Machine-learning estimates, not calculations

Calculations on the tetragonal Ba2CaWO6 (110)/cubic RbAu (100) interface with ML-estimated r²SCAN+rVV10 yield a work of separation of 0.68 J/m².
Calculations on the TaN (10-10) (P-62m)/cubic LaP (100) interface with ML-estimated r²SCAN+rVV10 (remark: this method failed a lab check: work of separation) yield a work of separation of 2.3 J/m².